Compound, Symmetry, Method, Mean electron mass [m_e]
CsCd2AlTe4, P3121, ML-r2SCAN meta-GGA, 0.220
CsCdIBr2, P4/mmm, ML-r2SCAN+rVV10, 0.200
KHS3, P21, ML-r2SCAN meta-GGA, 1.10
PbSnSe2, Cm, ML-r2SCAN+rVV10, 0.203